ML-r2SCAN+rVV10 gives amorphous Zn₀.₆₁In₀.₂₇Ga₀.₁₂O₁.₂ (remark: a learned potential made the glass) a modulus of elasticity of 98 GPa.
ML-r2SCAN+U predicts that CoMg₁₄CaO₁₆ (P4/mmm, no. 123) has an effective hole mass of 10 m₀.